Estimates for ideal, clean interfaces

| Formula | Theory | Remark | Result |
|---|---|---|---|
| α-Ti₂Se(100)/orthorhombic YGe(111) junction | ML-predicted r2SCAN+rVV10 | - | work of interfacial separation 2.27 J/m² |
| orthorhombic BaBr₂(100)/tetragonal ZrO₂(001) junction | ML-predicted r2SCAN+rVV10 | - | work of interfacial separation 0.55 J/m² |
| MAX-phase Ti₂AlN(101̄0)/hexagonal MoC(101̄0) junction | ML-predicted r2SCAN+rVV10 | - | work of interfacial separation 3.06 J/m² |
| Ir(111) on Al-ended Ti2AlC(0001) (211 MAX structure) | ML-predicted r2SCAN+rVV10 | this method has passed no lab check, and failed one on pairs that react | work of separation (WoS) 4.92 J/m² |
| rock-salt NdS(100)/bcc Li(100) junction | ML-predicted r2SCAN+rVV10 | - | work of interfacial separation 0.84 J/m² |
| Li(110)–BaO-terminated BaTiO₃(001) interface | ML-predicted r2SCAN+rVV10 | this method failed a lab check: a work of adhesion's change between two substrates | work of separation (WoS) 0.52 J/m² |
| cubic LaH₂(111)/cubic LaB₆(111) junction | ML-predicted r2SCAN+rVV10 | - | work of interfacial separation 1.5 J/m² |
| orthorhombic BaPd(010)/rhombohedral LaAlO₃(101̄4) junction | ML-predicted r2SCAN+rVV10 | this method failed a lab check: work of separation | work of interfacial separation 0.84 J/m² |
| zircon-type TaBO₄(110)/orthorhombic KCuO₂(010) junction | ML-predicted r2SCAN+rVV10 | - | work of interfacial separation 0.29 J/m² |
| Pm-3m RuAl(100) on Fd-3m LaRu2(100) | ML-predicted r2SCAN+rVV10 | - | work of interfacial separation 4.92 J/m² |
| monoclinic NbSb₂(201̄)/orthorhombic PbCl₂(001) junction | ML-predicted r2SCAN+rVV10 | this method failed a lab check: work of separation | work of interfacial separation 0.42 J/m² |
| hexagonal Ti₂InN(0001)/rhombohedral LaCuO₂(112̄0) junction | ML-predicted r2SCAN+rVV10 | this method failed a lab check: work of separation | work of interfacial separation 2.13 J/m² |
| cubic GaP(100)/orthorhombic HfGeTe₄(010) junction | ML-predicted r2SCAN+rVV10 | - | work of interfacial separation 0.28 J/m² |
| trigonal Co₂AlSi₂(011̄1)/tetragonal TiAl₃(112) junction | ML-predicted r2SCAN+rVV10 | - | work of interfacial separation 2.86 J/m² |
| hexagonal KSnAs(101̄0)/tetragonal PbClF(001) junction | ML-predicted r2SCAN+rVV10 | - | work of interfacial separation 0.37 J/m² |
| cubic ZrOS(110)/orthorhombic LaScO₃(100) junction | ML-predicted r2SCAN+rVV10 | - | work of interfacial separation 1.66 J/m² |